Within ML-r2SCAN+rVV10 with HSE06 band edges, PbS(100) [Fm3̄m] on top of Mg₃NF₃(100) [Pm3̄m] is found to have a valence offset (film less substrate) of 2.13 eV.

R-3c InF3(10-14) on C2/c Y2SiO5(20-1) was studied in ML-r2SCAN+rVV10 with HSE06 band edges, where its valence offset (film less substrate) equals -2.81 eV.

Within ML-r2SCAN+rVV10 with HSE06 band edges, IrP₃(100) [Im3̄] on top of ThOSe(001) [P4/nmm] is found to have a valence offset (film less substrate) of 1.59 eV.

F-43m HoAuSn(110) on Fm-3m PbS(110) was studied in ML-r2SCAN+rVV10 with HSE06 band edges (remark: 4f levels left out), where its valence offset (film less substrate) equals 0.95 eV.

Within ML-r2SCAN+rVV10 with HSE06 band edges, Li₂Se(111) [Fm3̄m] on top of TeO₂(101) [P4₁2₁2] is found to have a valence offset (film less substrate) of 1.77 eV.

Bi₂O₂Te(101) [I4/mmm] on top of GdScO₃(110) [Pnma] was studied in ML-r2SCAN+rVV10 with HSE06 band edges (remark: 4f levels left out), where its valence offset (film less substrate) equals 2.34 eV.

Within ML-r2SCAN+rVV10 with HSE06 band edges, CdSnAs₂(110) [I4̄2d] on top of Cu₃TaSe₄(110) [P4̄3m] is found to have a valence offset (film less substrate) of 0.44 eV.

Within ML-r2SCAN+rVV10 with HSE06 band edges, CdSe(100) [F4̄3m] on top of AlSb(110) [F4̄3m] is found to have a valence offset (film less substrate) of -0.99 eV.